Surrogate-model predictions

monoclinic HfO2, V_O defect as a nearest neighbour of Mo substituting for Hf / ML-HSE06 / binding energy of the pair in charge state +2: 0.25 eV